Estimates from a network trained on simulations for possibly hypothetical materials:

We ran ML-DFT (r2SCAN) on LaYNi4Ge3Ir (P-4m2) and found that its K0 is 135 GPa.

When Mg11Ti4O16 (C2) is calculated with ML-r2SCAN+U, the ΔEf is -2.99 eV atom⁻¹.